Estimates from a network trained on simulations (not simulated directly).

largely disordered Ni₃Zr on a-Al₂O₃ by ML-r2SCAN (remark: a learned potential made the glass; this method failed a lab check) -> effective work function 3.9 eV